# Values estimated by a neural network for possibly hypothetical materials (not calculations)

Co1 Hf5 Se1 Te1 (space group C2/m, #12) was studied in ML-DFT (r2SCAN), where its real part of the dielectric constant at a wavelength of 633 nm equals 4.
Within ML-DFT (r2SCAN), Cr6 Hf1 Pd1 (space group C2/m, #12) is found to have an electrical resistivity times electron mean free path (ρ·λ) for transport along the best axis of 22 ×10⁻¹⁶ Ω m².
Within ML-DFT (r2SCAN), Ag2 Ba1 F14 K2 Ra1 (space group P-1, #2) is found to have a C66 of 16 GPa.
TiMo5Ru6 (space group Immm) was studied in ML-DFT (r2SCAN), where its N(E_F) equals 0.8 per eV per atom.
Within ML-r2SCAN+rVV10 shifted to the HSE06 gap, Be3 Br18 Na8 Se1 (space group P-1, #2) is found to have a 589 nm absorption coefficient due to k-conserving transitions of 0 per μm.
Within ML-r2SCAN+rVV10, Bi2 In1 Se4 (space group P-4m2, #115) is found to have an interband imaginary permittivity ε″ at 1.25 eV of 3.8.
Li1 S2 Y1 (space group R-3m, #166) was studied in ML-r2SCAN+rVV10, where its first-order pressure coefficient of the electronic gap equals -83 meV/GPa.
Within ML-r2SCAN+rVV10 shifted to the HSE06 gap, Cs1 H2 Rb1 Se2 (space group P21/m, #11) is found to have a Δn(589 nm) of 0.09.
K3Rb11Be2H18 (space group P-421m) was studied in ML-DFT (r2SCAN), where its vibrational free energy at 100 K equals 79 meV per atom.
Within ML-DFT (r2SCAN), Al3 La2 Pt1 (space group R-3m, #166) is found to have a mean imaginary part of the interband dielectric function from 800 to 2500 nm of 46.
Ba2Rh2Zn (space group Immm) was studied in ML-DFT (r2SCAN), where its mean imaginary part of the interband dielectric function from 800 to 2500 nm equals 21.
Within ML-DFT (r2SCAN), Li2 O3 Ta1 (space group Fddd, #70) is found to have a bulk modulus (K) of 121 GPa.